Estimated by a model fitted to DFT

surrogate HSE06 gives a nearest-neighbor pair of an Y atom occupying an Al site and N replacing an O atom in θ-Al2O3 a binding energy (positive if they attract) (N_O(0) + Y_Al(0) → N_O–Y_Al(0)) of -0.07 eV. surrogate HSE06 predicts that the C_N-Sr_Ga pair in α-GaN has a stabilization energy of the pair in C_N(0) + Sr_Ga(-1) → C_N–Sr_Ga(-1) of 0.46 eV. ML-HSE06 gives a Si atom at an interstitial site beside substitutional N on the Si sublattice in silicon a binding energy (positive if they attract) (N_Si(0) + Si_i(+1) → N_Si–Si_i(+1)) of 3.59 eV. surrogate HSE06 predicts that the O vacancy beside Cl on the O site in hexagonal La2O3 has a binding energy (positive if they attract) (Fermi level at the conduction band's bottom) of 0.39 eV. estimated HSE06 predicts that substitutional I on the O site with the Sr-on-Sn substitution as its nearest neighbour in α-SnO has a binding energy with pair and constituents neutral of 0.14 eV. ML-predicted HSE06 gives P on Te's site next to interstitial Ni in zinc-blende CdTe a charge-conserving binding energy for P_Te(-1) + Ni_i(+2) → P_Te–Ni_i(+1) of 0.91 eV. estimated HSE06 predicts that the O-on-As substitution adjacent to an interstitial O atom in cubic BAs has a binding energy (attraction positive) for O_As(+1) + O_i(0) → O_As–O_i(+1) of 1.29 eV. ML-estimated HSE06 predicts that Sn on the Zr sublattice as a nearest neighbour of a single F interstitial in zircon, ZrSiO4 has a binding energy (positive if they attract) (Sn_Zr(0) + F_i(0) → Sn_Zr–F_i(0)) of 0.04 eV. estimated HSE06 predicts that Cl occupying one S site paired with one B atom in place of a host Mo atom at nearest-neighbour distance in 2H-MoS2 (P63/mmc) has a E_B (neutral) of 1.85 eV. ML-predicted HSE06 predicts that an As_Hf substitution next to a Sn_Hf substitution in HfO2 (Pca21) has a binding energy of the pair in charge state -3 of 0.2 eV. ML-estimated HSE06 predicts that a nearest-neighbor pair of interstitial O and an extra, interstitial Mn atom in HfZrO4 (Pc) (an ordered alloy) has a pair binding energy for a Fermi level at the host's own trapped hole's level of -1.37 eV. ML-estimated HSE06 gives a complex of an O atom occupying an As site and S in place of one As atom in CuAu-I ordered InGaAs2 (P-4m2) (an ordered alloy) a binding energy (positive if they attract) (O_As(+1) + S_As(+1) + 2 e⁻ → O_As–S_As(0)) of 0.12 eV. ML-predicted HSE06 gives a nearest-neighbor pair of substitutional W on the B sublattice and Cd replacing a B atom in zinc-blende BN an equilibrium binding energy at the valence band's top of 0.8 eV. surrogate HSE06 predicts that Sc on In's site next to Ta on In's site in bixbyite In2O3 has a pair binding energy for a Fermi level at the conduction band's bottom of 0.15 eV. ML-estimated HSE06 gives arsenic on the oxygen site paired with a missing oxygen atom in monoclinic ZrO2 a fixed-charge binding energy (q = +5) of 0.17 eV. ML-HSE06 gives a complex of an interstitial C atom and one F atom in an interstitial position at nearest-neighbour separation in anatase TiO2 (I41/amd) a binding energy (positive if they attract) (C_i(+2) + F_i(-1) → C_i–F_i(+1)) of 0.7 eV. estimated HSE06 gives Hf in place of one Ga atom next to a F_i interstitial in zinc-blende GaSb a pair binding energy for a Fermi level at the valence band's top of 0.39 eV. ML-predicted HSE06 predicts that Al on the Sn sublattice in the first coordination shell of the Ca-on-Sn substitution in rutile SnO2 has a binding energy when E_F lies at the valence band's top of 0.89 eV. ML-predicted HSE06 predicts that a complex of substitutional Sn on the Al sublattice and an extra, interstitial Fe atom in rhombohedral LaAlO3 has a fixed-charge binding energy for Sn_Al(+1) + Fe_i(+4) → Sn_Al–Fe_i(+5) of -0.7 eV. estimated HSE06 predicts that Zr on Mg's site next to interstitial Cl in rock-salt MgO has a binding energy (positive if they attract) (Zr_Mg(+2) + Cl_i(+1) → Zr_Mg–Cl_i(+3)) of -0.76 eV. surrogate HSE06 predicts that Zr occupying one Si site paired with the C_Si substitutional defect at nearest-neighbour distance in β-Si3N4 has a binding energy (positive if they attract) (C_Si(-2) + Zr_Si(-1) → C_Si–Zr_Si(-3)) of 1.38 eV. ML-predicted HSE06 gives one Na atom in place of a host W atom as a nearest neighbour of the Cr_i defect in bulk 2H-WS2 an energy gain upon Na_W(-2) + Cr_i(+1) → Na_W–Cr_i(-1) of 2.71 eV. ML-HSE06 predicts that a vacant aluminum site beside silver substituting for aluminum in wurtzite AlN has a binding energy associated with Ag_Al(0) + v_Al(+1) → Ag_Al–v_Al(+1) of 1.5 eV. surrogate HSE06 predicts that Re on In's site next to Sn on Ga's site in InGaZnO4 (P2/m) (an ordered alloy) has a binding energy of the +5 complex of -1.2 eV. ML-predicted HSE06 gives the As_Zn-Nb_Zn pair in zinc-blende ZnTe a pair binding energy at total charge +1 of 0.18 eV. estimated HSE06 gives Ti on the Ga site next to a Cl_i interstitial in β-Ga2O3 a binding energy (positive if they attract) (Fermi level at the conduction band's bottom) of 0.37 eV. estimated HSE06 gives an extra, interstitial fluorine atom beside magnesium on the zinc site in wurtzite ZnO (P63mc) a pair binding energy for a Fermi level at mid-gap of 0.3 eV. estimated HSE06 predicts that the Ge_Si-Zr_Si pair in 4H-SiC has a binding energy for E_F pinned at mid-gap of -0.04 eV. ML-predicted HSE06 gives the Ga_Ge-O_i pair in diamond-cubic Ge (Fd-3m) an energy released by the reaction Ga_Ge(-1) + O_i(0) → Ga_Ge–O_i(-1) of 0.12 eV. surrogate HSE06 predicts that the 1NN complex of O substituting for C with one K atom in an interstitial position in cubic diamond (C) has a binding energy (positive if they attract) (O_C(0) + K_i(+1) → O_C–K_i(+1)) of 1.66 eV. ML-estimated HSE06 gives one Te atom in place of a host P atom with a single Ca atom replacing In as its nearest neighbour in zinc-blende InP a binding energy with the Fermi level at the valence band's top of 0.44 eV. ML-HSE06 gives interstitial Cl next to interstitial H in wurtzite BeO a neutral binding energy of 3.23 eV.